# ML estimates for possibly hypothetical materials (not calculations)

| crystal | symmetry | system | theory | E_surf [J/m²] |
|---|---|---|---|---|
| CdSiSb2 | R3m | (0001) surface | ML-r2SCAN+rVV10 | 0.43 |
| BeCu3(110) surface | Fm-3m | - | ML-r2SCAN | 1.78 |